Estimates from a network trained on simulations for real and hypothetical materials

| Compound | Space group | System | Functional | Remark | Result |
|---|---|---|---|---|---|
| La6Mg5Sn | Cmmm | neutral vacant La site, La-rich | ML-r2SCAN | - | defect formation energy 1.61 eV |
| Si2GeS6 | P-31m | - | ML-HSE06 | - | estimated band gap 1.50 eV |
| EuCrPoRuBr7 | P-3m1 | (01-11) face | ML-r²SCAN+rVV10 | - | work function 5.37 eV |
| Sc5Si3 contact to Si(111), with H segregation | - | - | ML-r²SCAN with HSE06 band edges | this method failed a lab check | electron barrier 0.19 eV |
| P-6m2 MoP(0001)/F-43m CdSe(111)A | - | - | ML-r²SCAN+rVV10 with HSE06 band edges | this method failed a lab check | electron barrier -0.09 eV |
| Ca3Au contact to AlGaAs2(001) | - | - | ML-r²SCAN with HSE06 band edges | this method failed a lab check | electron barrier 0.47 eV |
| junction between Al0.625Ga0.375P0.625Sb0.375 and In0.5Al0.1875Ga0.3125P (substrate: GaAs0.125P0.875(001)) | - | - | ML-HSE06 + SOC | this method failed a lab check | electron barrier from the first layer into the second 0.27 eV |
| MgMn2SnO6 | R3 | - | ML-r²SCAN+U | - | hole mass 1.35 m_e |